Task: estimate the ML-r2SCAN+U result for RuV2O5 (Pmn2_1).
Answer: Drude plasma energy ħΩ_p 0.75 eV

Q: What does ML-r2SCAN with HSE06 band edges give for a Ga_Sn center in Ga4SnS7 (Pc) (in the growth limit that most favours this defect) (remark: further charges may be stable)?
A: The defect formation energy at mid-gap is 1.17 eV.

Task: estimate the ML-r2SCAN+rVV10 result for monolayer PdS2 on a Mo (110) electrode.
Answer: unrelaxed work of adhesion 4.59 J m⁻²

Task: estimate the ML-r²SCAN result for paired Ir-on-Th and Th-on-Ir antisites in Th4C2IrAs (P-6m2) (charge: 0).
Answer: formation energy of a close antisite pair 5.14 eV

Q: What does ML-r²SCAN give for V3Pt in contact with c-BN (110)?
A: The interfacial energy per unit area (γ_int) is 3.57 J m⁻².

Task: estimate the ML-r2SCAN+rVV10 result for monolayer MoTe2 on a Pt (110) electrode.
Answer: unrelaxed work of adhesion 1.77 J m⁻²

Task: estimate the ML-HSE result for Ge33Si18Se31Te18 glass (remark: a learned potential made the glass).
Answer: predicted E_g (without band tails) 1.71 eV

Task: estimate the ML-r²SCAN result for a (100) slab of Fe2GeO5 (P4_2/mbc).
Answer: E_surf 1.01 J m⁻²

Q: What does ML-HSEsol give for ZnInPS (R3m)?
A: The static dielectric constant is 10.4.

Task: estimate the ML-r²SCAN result for the a-Al2O3–crystalline Hf3Ru interface (remark: a learned potential made the glass; this method failed a lab check).
Answer: effective work function 3.71 eV

Q: What does an ML model of a learned potential give for amorphous Ti77As23 oxide?
A: The mass density is 4.11 g/cc.

Task: estimate the ML-r2SCAN with HSE06 band edges result for a vanadium-for-Hf substitution in hafnium(IV) sulfide (Fd-3m) (in the growth limit that most favours this defect) (remark: further charges may be stable).
Answer: defect formation energy at mid-gap 0.76 eV